ML estimates for materials that may not exist (not first-principles results):

| Crystal | Theory | Remark | Density (d) [g/cm^3] |
|---|---|---|---|
| amorphous Fe49Nb27Pb24 | ML-r²SCAN | a learned potential made the glass | 9.2 |
| amorphous Ti63Ta24Zr13 oxide | ML-r²SCAN+rVV10 | a learned potential made the glass | 5.3 |
| amorphous W53Cu26B8Mg13 | ML-r²SCAN | a learned potential made the glass | 13.3 |
| non-crystalline Zn₀.₈₃Si₀.₁₂Mg₀.₀₅O₁.₁₂ | ML-r²SCAN+rVV10 | a learned potential made the glass | 4.9 |
| non-crystalline Al₀.₅₆Zn₀.₃₃Sc₀.₁₁O₁.₃₃₅ | ML-r²SCAN+rVV10 | a learned potential made the glass | 3.9 |
| non-crystalline Ti₀.₄Hf₀.₃₉Ga₀.₁₁Al₀.₁O₁.₈₉₅ | ML-r²SCAN+rVV10 | a learned potential made the glass | 6.4 |
| non-crystalline Sb₂₈Se₅₃Te₁₉ | ML-r²SCAN+rVV10 | a learned potential made the glass | 5.3 |
| non-crystalline In₀.₇₉Hf₀.₁₅Sn₀.₀₆O₁.₆₀₅ | ML-r²SCAN+rVV10 | a learned potential made the glass | 7.3 |
| non-crystalline Si₀.₆₅Zr₀.₁₈Ge₀.₁₇O₂ | ML-r²SCAN+rVV10 | a learned potential made the glass | 2.9 |
| amorphous Ni42Au32P26 | ML-r²SCAN | a learned potential made the glass | 11.3 |
| non-crystalline Si₀.₅₂Al₀.₂₆Sr₀.₁₈Bi₀.₀₄O₁.₆₇ | ML-r²SCAN+rVV10 | a learned potential made the glass | 3.1 |
| amorphous Ge14Se54Te32 | ML-r²SCAN+rVV10 | a learned potential made the glass | 4.8 |
| non-crystalline In₀.₅₅Ga₀.₂₇Si₀.₁₈O₁.₅₉ | ML-r²SCAN+rVV10 | a learned potential made the glass | 5.6 |
| non-crystalline Al₀.₃₈Si₀.₃₁Ca₀.₃₁O₁.₅ | ML-r²SCAN+rVV10 | a learned potential made the glass | 2.8 |
| non-crystalline Si₀.₅₃Y₀.₄₇OxNy (N/(N+O) = 0.34) | ML-r²SCAN+rVV10 | a learned potential made the glass | 4.0 |
| a-Al₅B₄Co₉₁ | ML-r²SCAN | a learned potential made the glass | 8.5 |
| non-crystalline As₄₀Ge₂₅S₁₂Se₂₃ | ML-r²SCAN+rVV10 | a learned potential made the glass | 4.4 |
| a-Bi₂₃C₂₀Ti₅₇ | ML-r²SCAN | a learned potential made the glass | 6.8 |
| non-crystalline In₀.₅₁Ga₀.₂₅Si₀.₂₄O₁.₆₂ | ML-r²SCAN+rVV10 | a learned potential made the glass | 5.4 |
| non-crystalline Ge₂₁Se₆Te₇₃ | ML-r²SCAN+rVV10 | a learned potential made the glass | 5.4 |
| amorphous S55Zr28In17 oxide | ML-r²SCAN+rVV10 | a learned potential made the glass | 3.9 |
| non-crystalline Co₁₀P₇₅W₈Zr₇ | ML-r²SCAN | a learned potential made the glass | 5.2 |
| non-crystalline Al₀.₇₂Sr₀.₂₂Zr₀.₀₆O₁.₄₂ | ML-r²SCAN+rVV10 | a learned potential made the glass | 3.5 |
| non-crystalline La₅₂Se₄₈ | ML-r²SCAN+rVV10 | a learned potential made the glass | 6.0 |